# Approximate values from a learned model for materials that may not exist (not first-principles results)

Within ML-r2SCAN+rVV10, triclinic RbBa3In5Se10Cl2 (space group P1, No. 1) is found to have an atomization energy per atom of 3.83 eV atom⁻¹.
KYS2(10-14) with a Co2Si(001) overlayer was studied in ML-r2SCAN+rVV10 with HSE06 band edges (remark: this method failed a lab check), where its Φ_Bp equals 2.31 eV.